Approximate values: calculated results with some random noise added.

The approximate HSE06 hybrid DFT functional places the binding energy of the complex (positive means attraction) for neutral defects for C_Ga-Cd_Ga in wurtzite GaN (P63mc, no. 186) at 3.7 eV.
Within approximate HSE06 hybrid DFT, the binding energy of the complex (positive means attraction) for (Si_As-Si_As)^{-1} formed from Si_As^{-1} + Si_As^{-1} + h⁺ for Si_As-Si_As in cubic BAs comes to -0.26 eV.
Our approximate r²SCAN with HSE06 band edges estimate of the n-type SBH for TaN on a Si(110) substrate (remark: this method failed its lab check) is 0.30 eV.
With approximate r2SCAN meta-GGA, the free energy change per solute atom on segregation from the bulk to grain boundaries for the Mo(Cu) alloy at 400 K is about -1.1 eV.
For reference, the approximate r2SCAN meta-GGA segregation energy E_seg from the In0.5Ga0.5P interior for C incorporated on As or P sites at the In0.5Ga0.5P/GaAs(001) heterojunction interface (areal density 1.56 × 10¹⁴ cm⁻²) is about -0.2 eV.
